Q: What does ML-DFT-r2SCAN give for the Ba–Ca antisite pair in Ba$_3$Ca$_2$Si$_2$P$_6$ (C2/c, no. 15) (charge: 0)?
A: The ΔE for site exchange of a nearby atom pair is 0.7 eV.

Task: estimate the ML-DFT-r2SCAN result for the Ni–Rh antisite pair in YRhNi$_2$ (P4/m, no. 83) (charge: 0).
Answer: ΔE for site exchange of a nearby atom pair 0.0 eV

Q: What does ML-DFT-r2SCAN give for Cr and Ga on each other's sites in Ga4Cr2O9 (P-3c1) (charge: 0)?
A: The ΔE for site exchange of a nearby atom pair is 0.6 eV.

Task: estimate the ML-r²SCAN+rVV10 result for the Rh–In antisite pair in InRh (P4/nmm, no. 129) (charge: 0).
Answer: ΔE for site exchange of a nearby atom pair 2.4 eV

Task: estimate the ML-DFT-r2SCAN result for the S–Se antisite pair in La$_2$SeS$_2$ (Immm, no. 71) (charge: 0).
Answer: ΔE for site exchange of a nearby atom pair 0.1 eV

Task: estimate the ML-DFT-r2SCAN result for a single C ↔ Ti site swap in cubic Ti7MnC7H (F-43m, no. 216) (charge: 0).
Answer: ΔE for site exchange of a nearby atom pair 10.2 eV

Q: What does ML-DFT-r2SCAN give for Zn and Sc on each other's sites in ZnSc3N4 (Cmmm) (charge: 0)?
A: The ΔE for site exchange of a nearby atom pair is 0.8 eV.

Q: What does ML-DFT-r2SCAN give for the Ta–Co antisite pair in Nd$_2$Co$_3$Ta$_9$ (Cmcm, no. 63) (charge: 0)?
A: The ΔE for site exchange of a nearby atom pair is 0.9 eV.

Q: What does ML-r²SCAN+U give for the Si–V antisite pair in V$_2$Si$_4$O$_{11}$ (P1, no. 1) (charge: 0)?
A: The ΔE for site exchange of a nearby atom pair is 2.1 eV.

Q: What does ML-r²SCAN+rVV10 give for the As–Sc antisite pair in AgSc$_2$AsTe$_2$ (R$\bar{3}$m, no. 166) (charge: 0)?
A: The ΔE for site exchange of a nearby atom pair is 3.9 eV.

Q: What does ML-DFT-r2SCAN give for the C–N antisite pair in AcAl$_2$C$_6$N$_{15}$ (P2$_1$/c, no. 14) (charge: 0)?
A: The ΔE for site exchange of a nearby atom pair is 1.9 eV.

Q: What does ML-DFT-r2SCAN give for the Hf–Zr antisite pair in Zr$_4$Hf$_2$C$_5$ (C2/m, no. 12) (charge: 0)?
A: The ΔE for site exchange of a nearby atom pair is 0.1 eV.